Formula	Symmetry	System	Functional	Result
Li2AgSn	Fm-3m	(110) surface	ML-RPBE	RPBE ΔE_ads(*H) -0.02 eV
CuAsTeSe	P21/c, no. 14	-	ML-HSE06 with spin-orbit coupling where it matters, averaged at 300 K, over all directions	HSE06 mean hole effective mass mh* 0.62 m₀
Nb2N21B6	Fm-3m	(100) surface	ML-DFT-r2SCAN	work function φ 5.62 eV
ScCo2Si4 (103) surface	Pnma, no. 62	-	ML-RPBE	COOH adsorption energy using the revised PBE functional of Hammer, Hansen and Nørskov -1.39 eV
Ca3CuGe2Pt	C2/m	-	ML-DFT-r2SCAN	bulk elastic modulus 62 GPa
Fm-3m CdF2(110) on P-3m1 TiS2(0001)	-	-	ML-r2SCAN+rVV10 with HSE06 band edges	Ev(CdF2) - Ev(TiS2) -2.30 eV
AlInAs2(112) [P-4m2] [zincblende (110)]/BaSe(100) [Fm-3m] heterojunction	-	-	ML-r2SCAN+rVV10 with HSE06 band edges	Ev(AlInAs2) - Ev(BaSe) 0.82 eV
ZrIr2/Si(111) metal-semiconductor junction, with segregated Sb	-	-	ML-DFT-r2SCAN	interfacial energy γ 0.13 J/m2